To the reader: each result here is what a machine-learned model estimates the named functional would give, not a calculation or measurement. Some random noise has been added.

This section concerns a single Na interstitial paired with Cu substituting for Si at nearest-neighbour distance in silicon, whose pair binding strength (energy by which the neutral pair lies below its separate neutral constituents) in surrogate HSE06 is 1.71 eV.
The short answer is that the surrogate r2SCAN+rVV10 relaxed work of separation (cost per unit area of detaching the film, with the impurity on the more favourable face) for the W(110)/B-ended aluminium diboride-type ScB2(11-21) junction incorporating 4.8e14 atoms/cm² of F (remark: this method has passed no lab check, and failed one on pairs that react) is 2.53 J/m2.
System: rutile-type IrO2(100) coated with Ag(111), with 2.8 atoms/nm² of H at the boundary (remark: not checked against measurements); functional: surrogate r2SCAN; relaxed interfacial work of separation: 1.12 J/m².
The value we adopt for the surrogate HSE06 pair stabilization energy (energy saved by combining two neutral defects into a neutral complex) of Ga on a host lattice site paired with Pt occupying one Ge site at nearest-neighbour distance in Ge (Fd-3m) is about 0.3 eV.
The solute segregation energy (energy with the dopant at its preferred interface site less that with it in the semiconductor) for interstitial Ti at an interface site in the Pb/Si(001) stack (remark: an idealized interface), according to surrogate r2SCAN, is -0.9 eV.
For a system consisting of In on the Si sublattice at the boundary between Si(111) and a film of BeAu (remark: an idealized interface), the surrogate r2SCAN best-site segregation energy (interface minus semiconductor interior) is -1.3 eV.
The association energy (energy released on pairing, with all species neutral) that surrogate HSE06 assigns to a pair of adjacent defects in SiGe comprising Ni on the Si sublattice and the Fe-on-Ge substitution is about 0.4 eV.
Density functional theory with surrogate HSE06 puts the binding energy (drop in energy from two distant neutral defects to one neutral pair) for a complex of Si substituting for O and substitutional Y on the Al site at nearest-neighbour separation in α-Al2O3 at -0.2 eV.
For the neutral-pair binding energy (positive when the pair is more stable than its separate neutral parts) for the 1NN complex of Se on the O sublattice with one Pd atom in an interstitial position in ZnO, the surrogate HSE06 value is 0.0 eV.
The surrogate r2SCAN result for the segregation energy (negative when the best interface site is more stable than a site inside the semiconductor) of a single H interstitial in the interfacial region of Sc5Sn3/Si(001) (remark: an idealized interface) is -2.21 eV.
With the surrogate r2SCAN+rVV10 functional, the separation energy per unit area (after relaxation, impurity kept on the side that minimizes the energy) for the Ag(111)/fluorite-type NiSi2(111) interface with Si impurities at 2.0e14 cm⁻² (remark: this method has passed no lab check, and failed one on pairs that react) works out to 1.7 J/m2.
Property: segregation energy (minimum dopant energy over interface sites minus its energy within the semiconductor); system: an extra Co atom between lattice sites at the buried interface of Sr-covered Si(110) (remark: an idealized interface); surrogate r2SCAN value: about -1.45 eV.
If surrogate HSE06 is used for one Mn atom in an interstitial position next to As at a site normally held by C in 3C-SiC, the resulting complex binding energy (sum of the two neutral formation energies minus that of the neutral pair) is 0.5 eV.
